Surrogate-model predictions

crystal & symmetry & system & functional & remark & result \\
\hline
wurtzite GaN & P63mc & Ta on Ga's site next to interstitial Li & ML-estimated hybrid DFT (HSE06) & shallow levels aren't counted & (3+/2+) thermodynamic transition level above the valence band edge 2.01 eV \\
monoclinic HfO2 & P21/c & Te on O's site next to interstitial N & ML-hybrid DFT (HSE06) & shallow levels aren't counted & (4+/3+) thermodynamic transition level above the valence band edge 1.15 eV \\
4H-SiC & P63mc & B on C's site next to Nb on C's site & ML-estimated hybrid DFT (HSE06) & shallow levels aren't counted & (2+/1+) thermodynamic transition level above the valence band edge 0.29 eV \\